Ti2Cu3 contact on Ga2AsSb (001) by ML-r²SCAN with HSE06 band edges (remark: this method failed a lab check) -> n-SBH 0.03 eV
Ag3Sb on InP(110) by ML-r²SCAN with HSE06 band edges (remark: this method failed a lab check) -> n-SBH 0.49 eV
NbSn2 contact on GaAs (100) by ML-r²SCAN with HSE06 band edges (remark: this method failed a lab check) -> n-SBH 0.75 eV
Zr2Si contact on AlGaN2 (000-1) by ML-r²SCAN with HSE06 band edges (remark: this method failed a lab check) -> n-SBH 1.62 eV
TiZn3 contact on Cd2SeTe (001) by ML-r²SCAN with HSE06 band edges (remark: this method failed a lab check) -> n-SBH -0.03 eV
ScPd2Ga contact on AlGaN2 (0001) by ML-r²SCAN with HSE06 band edges (remark: this method failed a lab check) -> n-SBH 1.84 eV
MoSi2 contact on AlN (000-1) by ML-r²SCAN with HSE06 band edges (remark: this method failed a lab check) -> n-SBH 1.93 eV
VNi3 contact on diamond (111) by ML-r²SCAN with HSE06 band edges (remark: this method failed a lab check) -> n-SBH 4.21 eV
Ca3Au contact on AlN (0001) by ML-r²SCAN with HSE06 band edges (remark: this method failed a lab check) -> n-SBH 2.22 eV
Sc2Sb contact on InGaAs2 (110) by ML-r²SCAN with HSE06 band edges (remark: this method failed a lab check) -> n-SBH -0.22 eV
Cu3Se2 contact on CdZnTe2 (001) by ML-r²SCAN with HSE06 band edges (remark: this method failed a lab check) -> n-SBH 0.95 eV
Ti3Ga on O-terminated diamond(001) by ML-r²SCAN with HSE06 band edges (remark: this method failed a lab check) -> n-SBH 2.86 eV
TiH2 contact on AlGaAs2 (110) by ML-r²SCAN with HSE06 band edges (remark: this method failed a lab check) -> n-SBH 0.67 eV
Y3Au2 contact on GaN (10-10) by ML-r²SCAN with HSE06 band edges (remark: this method failed a lab check) -> n-SBH 0.86 eV
NiGa contact on AlGaN2 (000-1) by ML-r²SCAN with HSE06 band edges (remark: this method failed a lab check) -> n-SBH 1.77 eV
ZrIr2 on Si(111) by ML-r²SCAN with HSE06 band edges (remark: this method failed a lab check) -> n-SBH 0.53 eV
YPt2 contact on AlGaSb2 (110) by ML-r²SCAN with HSE06 band edges (remark: this method failed a lab check) -> n-SBH 0.41 eV
V2Ga5 on AlGaAs2(001) by ML-r²SCAN with HSE06 band edges (remark: this method failed a lab check) -> n-SBH 0.90 eV
LaSi2 contact on GaN (10-10) by ML-r²SCAN with HSE06 band edges (remark: this method failed a lab check) -> n-SBH 0.75 eV
YCu5 on GaN(0001) by ML-r²SCAN with HSE06 band edges (remark: this method failed a lab check) -> n-SBH 1.20 eV
MoNi3 contact on InAlP2 (001) by ML-r²SCAN with HSE06 band edges (remark: this method failed a lab check) -> n-SBH 1.13 eV
TiCu contact on β-Ga2O3 (-201) by ML-r²SCAN with HSE06 band edges (remark: this method failed a lab check) -> n-SBH -0.29 eV
Ta3B4 contact on GaN (000-1) by ML-r²SCAN with HSE06 band edges (remark: this method failed a lab check) -> n-SBH 0.55 eV
LaGa2 contact on diamond (100) by ML-r²SCAN with HSE06 band edges (remark: this method failed a lab check) -> n-SBH 4.24 eV
LaH2 contact on Si (100) by ML-r²SCAN with HSE06 band edges (remark: this method failed a lab check) -> n-SBH 0.08 eV
Sc2Pt on AlGaN2(0001) by ML-r²SCAN with HSE06 band edges (remark: this method failed a lab check) -> n-SBH 1.07 eV
Nb6C5 contact on AlGaN2 (0001) by ML-r²SCAN with HSE06 band edges (remark: this method failed a lab check) -> n-SBH 2.05 eV
TaB on Si(110), with segregated Zr by ML-r²SCAN with HSE06 band edges (remark: this method failed a lab check) -> n-SBH 0.44 eV
Ti3Pd5 on H-terminated diamond(111) by ML-r²SCAN with HSE06 band edges (remark: this method failed a lab check) -> n-SBH 4.55 eV
Nb3Rh contact on Ga2AsSb (001) by ML-r²SCAN with HSE06 band edges (remark: this method failed a lab check) -> n-SBH 0.12 eV
Sc2Pt contact on H-terminated diamond (111) by ML-r²SCAN with HSE06 band edges (remark: this method failed a lab check) -> n-SBH 4.27 eV
MoIr on c-BN(001) by ML-r²SCAN with HSE06 band edges (remark: this method failed a lab check) -> n-SBH 3.58 eV